According to ML-r2SCAN meta-GGA, Hf3Sc9Ga12BN6 (P-43m) has a sunlight absorbed by an opaque piece of 45.8 %.
According to ML-r2SCAN meta-GGA, SrSc2Fe2Au (P3m1) has a sunlight absorbed by an opaque piece of 45.3 %.
At the ML-r2SCAN+rVV10 level, Ba2MgAg6Sn2GeRh2 (P4mm) shows a sunlight absorbed by an opaque piece of 40.4 %.
At the ML-r2SCAN+rVV10 level, La6TaTe3O2 (C2/m) shows a sunlight absorbed by an opaque piece of 58.6 %.
According to ML-r2SCAN meta-GGA, Ca2SrRuC4 (C2/m) has a sunlight absorbed by an opaque piece of 63.2 %.
At the ML-r2SCAN meta-GGA level, Hf3Zr2Ga3 (P63/mcm) shows a sunlight absorbed by an opaque piece of 46.9 %.
At the ML-r2SCAN meta-GGA level, Ba3Mn4Ni2Pt3Rh3 (I-42m) shows a sunlight absorbed by an opaque piece of 45.6 %.
According to ML-r2SCAN+rVV10, TaGaSe (R-3m) has a sunlight absorbed by an opaque piece of 56.3 %.
According to ML-r2SCAN meta-GGA, Y2RuZr3Ge4 (P-4m2) has a sunlight absorbed by an opaque piece of 48.5 %.
According to ML-r2SCAN meta-GGA, Al5RuPt4 (P4/mmm) has a sunlight absorbed by an opaque piece of 34.9 %.
According to ML-r2SCAN meta-GGA, SrCrRhP2 (I-4m2) has a sunlight absorbed by an opaque piece of 54.4 %.
According to ML-r2SCAN meta-GGA, Pt2Ag5Au5 (C2/m) has a sunlight absorbed by an opaque piece of 29.2 %.